These calculated values have been blurred a little, so none is exact

rutile GeO2, pair made of a Sb atom occupying a Ge lattice site and a Sb atom occupying a Ge lattice site (Sb(Ge)–Sb(Ge)) / approximate HSE / binding energy (positive if they attract) (Sb_Ge(+1) + Sb_Ge(+1) → Sb_Ge–Sb_Ge(+2)): -0.38 eV
monoclinic HfO2, pair made of an Al atom occupying a Hf lattice site and an O monovacancy (Al(Hf)–V(O)) / approximate HSE / binding energy (positive if they attract) (Al_Hf(-1) + v_O(-1) → Al_Hf–v_O(-2)): -0.62 eV
rock-salt MgO, pair made of a B atom occupying a Mg lattice site and a Mg monovacancy (B(Mg)–V(Mg)) / approximate HSE / transition level above valence band (+2/+1): 0.17 eV
zinc-blende AlAs, pair made of a Be atom occupying an Al lattice site and a C atom occupying an As lattice site (Be(Al)–C(As)) / approximate HSE (remark: Be_Al–C_As(0) may not be converged) / transition level above valence band (0/-1): 0.05 eV
rock-salt ZrN [Fm-3m], vacancy-mediated Ni diffusion on the Zr sublattice / approximate r²SCAN / migration barrier (in all three dimensions): 2.33 eV
c-Si, pair made of a N substitutional and O in an interstitial position (N(Si)–O(i)) / approximate HSE / binding energy (positive if they attract) (between neutral defects): 0.47 eV
β-Si3N4, pair made of a C atom occupying a N lattice site and a Hf atom occupying a Si lattice site (C(N)–Hf(Si)) / approximate HSE / binding energy (positive if they attract) (C_N(+1) + Hf_Si(0) → C_N–Hf_Si(+1)): -0.41 eV
cubic Sc2O3, pair made of a F atom occupying an O lattice site and a Zr atom occupying a Sc lattice site (F(O)–Zr(Sc)) / approximate HSE / transition level above valence band (+1/0): 4.79 eV
4H-SiC [P63mc], vacancy-mediated Sn diffusion on the Si sublattice, neutral charge state, unpaired electrons: 2 / approximate r²SCAN / migration barrier (within the (0 0 1) plane): 5.97 eV
wurtzite AlN [P63mc], pair made of a Si atom occupying an Al lattice site and a Ti atom occupying an Al lattice site (Si(Al)–Ti(Al)) / approximate HSE / binding energy (positive if they attract) (Fermi level at the valence band's top): -0.62 eV
ordered zinc-blende SiGe [F-43m], Au(i) diffusion, 1+ charge state / approximate r²SCAN / migration barrier (in all three dimensions): 0.63 eV
α-GaN, pair made of a Mn atom occupying a Ga lattice site and an O atom occupying a N lattice site (Mn(Ga)–O(N)) / approximate HSE / binding energy (positive if they attract) (Fermi level at the valence band's top): -0.66 eV